Crystal & Space group & Method & Remark & Result \\
\hline
film of Ti(0001) (P6$_{3}$/mmc) on MoTe$_{2}$(0001) (P6$_{3}$/mmc) & - & ML-r²SCAN+rVV10 & this method failed a lab check & work of separation 1.63 J/m² \\
Imma Zn2SnO4(010) [spinel (110)] on Ia-3 Gd2O3(110) & - & ML-r²SCAN+rVV10 with HSE06 band edges & 4f levels left out & valence offset (film less substrate) 0.48 eV \\
K2Rb2Ca3ZnO6 & P42/mnm & ML-r²SCAN & without LO-TO splitting & highest zone-center phonon frequency 581 cm-1 \\
Li$_{2}$Sc$_{2}$Rh$_{2}$B & No. 139 & ML-r²SCAN & - & estimated band gap 0.00 eV \\
Sc$_{2}$Co$_{5}$Au & No. 55 & ML-r²SCAN & - & plasma frequency 3.28 eV \\
melt-quenched amorphous In$_{0.05}$Ge$_{0.24}$Se$_{0.71}$ & - & ML-r²SCAN with HSE06's shift & a learned potential made the glass; this method failed a lab check & estimated Tauc gap 1.67 eV \\
Al$_{x}$Ga$_{1-x}$Sb (x = 0.0625)/In$_{x}$Al$_{1-x}$As (x = 0.5625) interface, coherently strained to (001)-oriented In$_{0.625}$Al$_{0.375}$As & - & ML-HSE06 + spin-orbit coupling & this method failed a lab check & electron barrier from the first layer into the second -0.48 eV \\
In$_{2}$HfO$_{5}$ & No. 1 & ML-r²SCAN & - & static dielectric constant 18.0 \\